# ML estimates (not simulated directly)

[ML-r²SCAN+rVV10] UNa₃As₂Se₅ (#33): mh* = 9.3 m₀
[ML-r²SCAN with HSE06's shift] amorphous 62TiO₂·20BaO·18WO₃ (remark: a learned potential made the glass; this method failed a lab check): estimated optical band gap Eg from the Tauc plot = 4.16 eV